Estimates for ideal, clean interfaces

{"formula": "Pnma Ir2Si(100) on P4/nmm LaSF(101)", "xc": "surrogate r2SCAN+rVV10", "remark": "this method failed a lab check: work of separation", "work of separation [J m-2]": 1.82}
{"formula": "LaRu2(110) with a Pa(101) overlayer", "xc": "surrogate r2SCAN+rVV10", "work of separation [J m-2]": 5.12}
{"formula": "I41/amd ThSiO4(110) on Pnma Sr2Si(100)", "xc": "surrogate r2SCAN+rVV10", "work of separation [J m-2]": 0.91}
{"formula": "ScNi2(100) with a Zr9S2(001) overlayer", "xc": "surrogate r2SCAN+rVV10", "work of separation [J m-2]": 3.71}
{"formula": "InSb(100) with a RuAl2(111) overlayer", "xc": "surrogate r2SCAN+rVV10", "work of separation [J m-2]": 1.4}
{"formula": "P63/mmc AlTi4N3(0001) on I4/mmm TiAl3(112)", "xc": "surrogate r2SCAN+rVV10", "work of separation [J m-2]": 3.96}
{"formula": "Be(0001) on top of Sc-terminated ScB2(11−21)", "xc": "surrogate r2SCAN+rVV10", "remark": "this method has passed no lab check, and failed one on pairs that react", "work of separation [J m-2]": 1.9}
{"formula": "Rb3AuO(100) with a tetragonal MoO2(001) overlayer", "xc": "surrogate r2SCAN+rVV10", "remark": "this method failed a lab check: work of separation", "work of separation [J m-2]": 1}
{"formula": "Sc2C(0001) with a WSi2(110) overlayer", "xc": "surrogate r2SCAN+rVV10", "work of separation [J m-2]": 3.56}
{"formula": "BaNbO3(100) with a NbO(100) overlayer", "xc": "surrogate r2SCAN+rVV10", "work of separation [J m-2]": 4.43}
{"formula": "Fm-3m CoSi2(110) on Fm-3m Pd(100)", "xc": "surrogate r2SCAN+rVV10", "work of separation [J m-2]": 4.32}
{"formula": "AlF3(10-14) with a NdCd(110) overlayer", "xc": "surrogate r2SCAN+rVV10", "remark": "this method failed a lab check: work of separation", "work of separation [J m-2]": 0.99}
{"formula": "SrMg2As2(10-11) with a BaHCl(101) overlayer", "xc": "surrogate r2SCAN+rVV10", "work of separation [J m-2]": 0.71}
{"formula": "SrTiO3(100) with an InBi(001) overlayer", "xc": "surrogate r2SCAN+rVV10", "remark": "this method failed a lab check: work of separation", "work of separation [J m-2]": 0.49}
{"formula": "Bi2Se3(0001) with a HfGe2(010) overlayer", "xc": "surrogate r2SCAN+rVV10", "remark": "this method failed a lab check: work of separation", "work of separation [J m-2]": 0.99}
{"formula": "GaAs(110) with a PbS(110) overlayer", "xc": "surrogate r2SCAN+rVV10", "work of separation [J m-2]": 0.9}
{"formula": "CuBS2(103) with a cubic TaN(100) overlayer", "xc": "surrogate r2SCAN+rVV10", "remark": "this method failed a lab check: work of separation", "work of separation [J m-2]": 1.06}
{"formula": "Y2BiO2(101) with a Nb3Si2(110) overlayer", "xc": "surrogate r2SCAN+rVV10", "work of separation [J m-2]": 2.07}
{"formula": "Pmmn Cu3Al(001) on Pm-3m TlBr(110)", "xc": "surrogate r2SCAN+rVV10", "remark": "this method failed a lab check: work of separation", "work of separation [J m-2]": 0.72}
{"formula": "KDyS2(10-14) with a Dy(0001) overlayer", "xc": "surrogate r2SCAN+rVV10", "remark": "this method failed a lab check: work of separation", "work of separation [J m-2]": 1.22}
{"formula": "TiN(100) with a PtSi(100) overlayer", "xc": "surrogate r2SCAN+rVV10", "work of separation [J m-2]": 2.07}
{"formula": "TmAu(111) with a WC(11-20) overlayer", "xc": "surrogate r2SCAN+rVV10", "work of separation [J m-2]": 3.41}
{"formula": "Th(100) with a Mo5Si3(100) overlayer", "xc": "surrogate r2SCAN+rVV10", "work of separation [J m-2]": 3.39}
{"formula": "I4/mmm Pt2Si(100) on P-3m1 Ag2F(10-10)", "xc": "surrogate r2SCAN+rVV10", "work of separation [J m-2]": 1.84}